formula & symmetry & case & functional & solution enthalpy referenced to the pure solute element [eV] \\
\hline
Hf & #194 & S at infinite dilution & ML-r2SCAN & -0.46 \\
Al & - & Au at infinite dilution & ML-r2SCAN & -0.47 \\
bcc Cu & - & In at infinite dilution & ML-r2SCAN & 0.43 \\